Output of a DFT surrogate for real and hypothetical materials (not first-principles results):

Calculations on SbW2O8 (Cm, #8) with ML-r2SCAN+rVV10 yield a formation energy per atom of -2.01 eV atom⁻¹.
With ML-r2SCAN+rVV10, we obtain for As7Se10 (R32, #155) a formation energy per atom of -0.09 eV atom⁻¹.